{"formula": "SrSnO₃/SrZrₓHf₁₋ₓO₃ (x = 0.5) interface grown on SrTiO₃(001)", "xc": "an ML model of a dielectric-dependent hybrid+SOC", "remark": "this method failed a lab check", "conduction band offset ΔEc (positive if lower in SrSnO₃) [eV]": 1.75}
{"formula": "monoclinic CuAgAs₅P₅", "sg": "No. 11", "case": "(10-2) face, from the bulk band edges", "xc": "ML-r2SCAN", "valence band maximum below the vacuum level [eV]": 4.88}